Machine-learning estimates, not calculations

P-3m1 Ti2O(01-11) on P63/mmc Cr2AlC(10-10) | ML-r2SCAN+rVV10 | work of separation 2.34 J/m²
1T'-MoTe₂(001) on top of tetragonal Sn(110) | ML-r2SCAN+rVV10 | work of separation 0.45 J/m²
hexagonal YCu₅(101̄0) on top of cubic YN(100) | ML-r2SCAN+rVV10 (remark: this method failed a lab check: work of separation) | work of separation 1.48 J/m²
Pnma Ir2Si(010) on F-43m ZnS(110) | ML-r2SCAN+rVV10 (remark: this method failed a lab check: work of separation) | work of separation 1.44 J/m²
P63/mmc BN(0001) on P-3m1 AgScSe2(10-10) | ML-r2SCAN+rVV10 | work of separation 0.26 J/m²
Sr(001) on LaPO4(010) (monazite structure) | ML-r2SCAN+rVV10 (remark: this method failed a lab check: a work of adhesion's change between two substrates) | work of separation 0.64 J/m²
Im-3m Na(110) on I4/mcm Zr2Ni(101) | ML-r2SCAN+rVV10 | work of separation 1.08 J/m²
Fm-3m NiO(100) on P63mc ZnO(10-10) | ML-r2SCAN+rVV10 | work of separation 1.21 J/m²
cubic K₂PtCl₆(111) on top of rhombohedral KYS₂(0001) | ML-r2SCAN+rVV10 | work of separation 0.43 J/m²
cubic SrMg(100) on top of cubic ZrRh₃(100) | ML-r2SCAN+rVV10 | work of separation 3.33 J/m²
Pnma ZrGe(001) on P42/mnm CrO2(110) | ML-r2SCAN+rVV10 | work of separation 2.41 J/m²
rock-salt GdSb(100) on top of cubic Ir(100) | ML-r2SCAN+rVV10 | work of separation 3.4 J/m²
B2 ErMg(100) on top of rhombohedral Bi₂GeTe₄(0001) | ML-r2SCAN+rVV10 (remark: this method failed a lab check: work of separation) | work of separation 2.42 J/m²
Pm-3m TmIn3(110) on P63/mcm Nb5N6(0001) | ML-r2SCAN+rVV10 | work of separation 2.38 J/m²
fcc Pd(110) on top of orthorhombic Ag₂SiO₃(001) | ML-r2SCAN+rVV10 (remark: this method failed a lab check: work of separation) | work of separation 2.14 J/m²
rhombohedral PdCoO₂(0001) on top of rhombohedral ZnPtF₆(011̄2) | ML-r2SCAN+rVV10 (remark: this method failed a lab check: work of separation) | work of separation 1.51 J/m²